# Output of a DFT surrogate for known or invented materials

- Ag1 Ru3 Sc4 (space group R-3m): ML-r2SCAN density of states at the Fermi energy including spin-orbit interaction 0.427 per eV per atom